ML estimates (not simulated directly)

Calculations on S_F in α-BaAlF5 with ML-HSE06 (remark: further charges may be stable) yield an E(1+/0) - E_VBM of 3.72 eV. Calculations on Cr_Cu in CuGaSe2 (space group No. 122) with ML-HSE06 (remark: further charges may be stable) yield an E(1+/0) - E_VBM of 0.72 eV. With ML-HSE06, we obtain for V_Li in Li2BeSiTe2S2 (space group No. 82) (remark: further charges may be stable) an E(1+/0) - E_VBM of 0.23 eV. Calculations on Tb_Li in Li3GaGeO5 (space group No. 33) with ML-HSE06 (remark: further charges may be stable; 4f levels left out) yield an E(1+/0) - E_VBM of 4.40 eV. Calculations on Er_i in Er3Al5O12 (space group No. 230) with ML-r2SCAN with HSE06 band edges (remark: further charges may be stable; 4f levels left out) yield an E(1+/0) - E_VBM of 6.06 eV. With ML-r2SCAN with HSE06 band edges, we obtain for La on Se's site in SrLa2Se4 (space group Pnma) (remark: further charges may be stable) an E(1+/0) - E_VBM of 2.04 eV. Calculations on N_O in In(SeO3)(OH) (space group No. 2) with ML-HSE06 (remark: further charges may be stable) yield an E(1+/0) - E_VBM of 1.33 eV. Calculations on Cr on Ta's site in BiTaO4 (space group C2/c) with ML-r2SCAN with HSE06 band edges (remark: further charges may be stable) yield an E(1+/0) - E_VBM of 1.22 eV. With ML-r2SCAN with HSE06 band edges, we obtain for Cr on Lu's site in SrLu2O4 (space group Pnma) (remark: further charges may be stable) an E(1+/0) - E_VBM of 1.67 eV. Calculations on As_Ge in Fe2Ge2O7 (space group No. 15) with ML-r2SCAN with HSE06 band edges (remark: further charges may be stable) yield an E(1+/0) - E_VBM of 3.19 eV. With ML-r2SCAN with HSE06 band edges, we obtain for H on O's site in CdGaON (space group Pca21) (remark: further charges may be stable) an E(1+/0) - E_VBM of 1.58 eV. Calculations on H_i in LaAs2 (space group No. 14) with ML-HSE06 (remark: further charges may be stable) yield an E(1+/0) - E_VBM of 0.30 eV. Calculations on interstitial Na in NaP5 (space group Pnma) with ML-DD-RSH-CAM (remark: further charges may be stable) yield an E(1+/0) - E_VBM of 1.86 eV. Calculations on Ge_P in NaInP2 (space group No. 113) with ML-HSE06 (remark: further charges may be stable) yield an E(1+/0) - E_VBM of 0.31 eV. Calculations on Br_Se in Sc2SeS2 (space group No. 71) with ML-HSE06 (remark: further charges may be stable) yield an E(1+/0) - E_VBM of 2.12 eV. With ML-HSE06, we obtain for Cl_O in YCoO3 (space group No. 62) (remark: further charges may be stable) an E(1+/0) - E_VBM of 2.34 eV. With ML-r2SCAN+rVV10 with HSE06 band edges, we obtain for As_i in ordered GaAs0.5P0.5 (space group No. 160) (remark: further charges may be stable) an E(1+/0) - E_VBM of 0.73 eV. With ML-HSE06, we obtain for Br_S in RuPS (space group No. 14) (remark: further charges may be stable) an E(1+/0) - E_VBM of 0.66 eV. With ML-r2SCAN+rVV10 with HSE06 band edges, we obtain for Te_Al in BiAl3Te6 (space group No. 5) (remark: further charges may be stable) an E(1+/0) - E_VBM of 0.61 eV. Calculations on La_Sr in Sr3In2P4 (space group No. 58) with ML-r2SCAN+rVV10 with HSE06 band edges (remark: further charges may be stable) yield an E(1+/0) - E_VBM of 1.33 eV. Calculations on V_F in GeF4 (space group No. 139) with ML-HSE06 (remark: further charges may be stable) yield an E(1+/0) - E_VBM of 4.70 eV. With ML-HSE06, we obtain for Sc on Ge's site in Sc2GeTe4 (space group Fd-3m) (remark: further charges may be stable) an E(1+/0) - E_VBM of 0.81 eV. Calculations on V_Se in BiSiSe (space group No. 14) with ML-DD-RSH-CAM (remark: further charges may be stable) yield an E(1+/0) - E_VBM of 0.31 eV. Calculations on V_Al in ordered AlSb0.5As0.5 (space group No. 31) with ML-HSE06 (remark: further charges may be stable) yield an E(1+/0) - E_VBM of 0.28 eV. With ML-HSE06, we obtain for Bi_Na in ordered Cs2Rb0.5Na0.5Bi (space group No. 187) (remark: further charges may be stable) an E(1+/0) - E_VBM of 0.34 eV. With ML-r2SCAN with HSE06 band edges, we obtain for interstitial Cu in WO3 (space group P21/c) (remark: further charges may be stable) an E(1+/0) - E_VBM of 2.96 eV. With ML-r2SCAN with HSE06 band edges, we obtain for Ge_Ga in LiGaGe (space group No. 216) (remark: further charges may be stable) an E(1+/0) - E_VBM of 0.42 eV. With ML-HSE06, we obtain for In on Ge's site in MgGeAs2 (space group I-42d) (remark: further charges may be stable) an E(1+/0) - E_VBM of 0.01 eV. Calculations on O_N in Ca4BPtN5 (space group No. 11) with ML-DD-RSH-CAM (remark: further charges may be stable) yield an E(1+/0) - E_VBM of 1.38 eV. Calculations on O_As in InAs (space group No. 216) with ML-HSE06 (remark: further charges may be stable) yield an E(1+/0) - E_VBM of 0.42 eV. With ML-HSE06, we obtain for Cu_i in BAs (space group No. 216) (remark: further charges may be stable) an E(1+/0) - E_VBM of 1.81 eV. With ML-DD-RSH-CAM, we obtain for V_O in La2O2S (space group No. 164) (remark: further charges may be stable) an E(1+/0) - E_VBM of 3.75 eV.